These calculated values have been blurred a little, so none is exact.

For the a-Al₂O₃–largely disordered Au₃Re interface, with 4.5 interfacial O atoms per nm² (remark: a learned potential made the glass), the approximate r2SCAN meta-GGA unrelaxed work of separation is 2.24 J m⁻².
Method: approximate r2SCAN meta-GGA; property: unrelaxed work of separation; structure: the a-ZrO₂–crystalline Ir₃Ru interface, with 4.5 interfacial O atoms per nm² (remark: a learned potential made the glass); value: about 1.8 J m⁻².
Method: approximate r2SCAN meta-GGA; property: unrelaxed work of separation; structure: the a-HfO₂–crystalline W₃AlC₄ interface, with 7 interfacial O atoms per nm² (remark: a learned potential made the glass); value: 3.1 J m⁻².
Checked the approximate r2SCAN meta-GGA unrelaxed work of separation for the a-HfO₂–V₃Ta interface (remark: a learned potential made the glass) and got 3.5 J m⁻².
Density functional theory with approximate r2SCAN meta-GGA puts the unrelaxed work of separation for the a-HfO₂–largely disordered SrTl interface, with 4.5 interfacial O atoms per nm² (remark: a learned potential made the glass) at about 2.25 J m⁻².
Using approximate r2SCAN meta-GGA, we find that the unrelaxed work of separation for the a-ZrO₂–Rh₃Ti interface (remark: a learned potential made the glass) is about 2.5 J m⁻².
Entry for crystalline Ta3AlC4 on amorphous Al2O3 with 7 O/nm² between them (remark: a learned potential made the glass): approximate r2SCAN meta-GGA unrelaxed work of separation = 1.47 J m⁻².
For reference, the approximate r2SCAN meta-GGA unrelaxed work of separation for crystalline NiRe on amorphous ZrO2 with 2 O/nm² between them (remark: a learned potential made the glass) is about 2.30 J m⁻².
In the case of the W(110)/ZrS₃ monolayer junction (remark: the sheet didn't stay whole), the unrelaxed work of separation W_sep from approximate r2SCAN+rVV10 is about 4.42 J m⁻².
For the Rh(111)/GaSe monolayer junction, the unrelaxed work of separation W_sep at the approximate r2SCAN+rVV10 level of theory is 1.5 J m⁻².
If approximate r2SCAN meta-GGA is used for V3Co on amorphous ZrO2 (remark: a learned potential made the glass), the resulting unrelaxed work of separation is about 3.93 J m⁻².
Here the unrelaxed work of separation for crystalline WZrN2 on amorphous Al2O3 (remark: a learned potential made the glass) is given by approximate r2SCAN meta-GGA as about 2.24 J m⁻².
With exchange and correlation described by approximate r2SCAN meta-GGA, the unrelaxed work of separation for the a-Al₂O₃–Nb₃Zr interface (remark: a learned potential made the glass) is about 3.39 J m⁻².
At the approximate r2SCAN+rVV10 level, the unrelaxed work of separation W_sep for monolayer GeSe on Co(0001) (remark: the sheet didn't stay whole) is 2.77 J m⁻².
Note that the approximate r2SCAN meta-GGA unrelaxed work of separation for the a-Al₂O₃–crystalline Zr₃YN₄ interface, with 7 interfacial O atoms per nm² (remark: a learned potential made the glass) is 4.62 J m⁻².
